Estimated by a model fitted to DFT

- silicon, Cr at an interstitial site paired with a single S atom replacing Si at nearest-neighbour distance: surrogate HSE06 (remark: shallow levels aren't counted) ε(+2/+1) referenced to the valence band edge 0.1 eV
- 4H-SiC, complex formed by vanadium incorporated on the Si sublattice and Cd incorporated on the C sublattice: surrogate hybrid DFT (HSE06) (remark: shallow levels aren't counted) trap level Et − Ev (0/1-) 1.42 eV
- cubic BN, nearest-neighbor pair of a lithium atom at an interstitial site and calcium replacing a boron atom: ML-HSE06 (remark: shallow levels aren't counted) ε(+1/0) − E_V 0.61 eV
- HfZrO4 (Pc), C at an O site next to a Li atom occupying a Zr site, an ordered alloy: estimated HSE06 (remark: shallow levels aren't counted) thermodynamic charge transition level (-1/-3) from the valence band 3.92 eV
- monoclinic HfO2, potassium interstitial beside nitrogen in place of one oxygen atom: ML-predicted HSE06 (remark: shallow levels aren't counted) transition level above valence band (+2/0) 1.51 eV
- hexagonal La2O3 (P-3m1), first-neighbour pair formed by substitutional Ni on the La site and Y on the La sublattice: surrogate HSE06 (remark: shallow levels aren't counted) ε(0/-1) − E_V 1.21 eV
- wurtzite GaN, Si on N's site next to interstitial Li: ML-HSE06 (remark: shallow levels aren't counted) +4/+2 charge-state transition energy above the VBM 0.05 eV
- α-Al2O3 (R-3c), complex of Sn on the Al site and a Zr atom occupying an Al site: surrogate HSE06 (remark: shallow levels aren't counted) transition level for 0/-1 relative to the VBM 6.63 eV
- bulk 2H-MoS2, Be_Mo-Ge_Mo pair: surrogate HSE06 (remark: shallow levels aren't counted) -1/-2 ionization level above the VBM 0.46 eV
- zinc-blende GaAs, interstitial H next to interstitial Li: estimated HSE06 (remark: shallow levels aren't counted) +2/0 level, VBM-referenced 0.39 eV
- β-Ga2O3 (C2/m), one S atom in place of a host O atom with a single Sc atom replacing Ga as its nearest neighbour: ML-estimated HSE06 (remark: shallow levels aren't counted) +2/0 charge-state transition energy above the VBM 1.65 eV
- m-ZrO2, nearest-neighbor pair of a K interstitial and a missing O atom: estimated HSE06 (remark: shallow levels aren't counted) transition level above valence band (+1/0) 4.61 eV
- zinc-blende InP, C at a site normally held by In and P occupying one In site side by side: ML-HSE06 (remark: shallow levels aren't counted) transition level above valence band (+3/+2) 0.53 eV
- wurtzite AlN, Y on Al's site next to Zn on Al's site: ML-predicted HSE06 (remark: shallow levels aren't counted) ε(0/-1) referenced to the valence band edge 1.02 eV
- HfSiO4 (I41/amd), Ga on Hf's site next to P on Hf's site: ML-estimated HSE06 (remark: shallow levels aren't counted) thermodynamic -4/-6 level above the valence band 7.14 eV